## Al₂Ag₂Te₃Se (C2, no. 5), neutral Ag-site vacancy, Ag-rich conditions
ML-r²SCAN+rVV10 results
formation energy: 0.57 eV

## barium iron oxide Ba₂FeO₄ (I4/mmm, no. 139), neutral Fe-site vacancy, Fe-rich conditions
ML-r²SCAN+rVV10 results
formation energy: 5.71 eV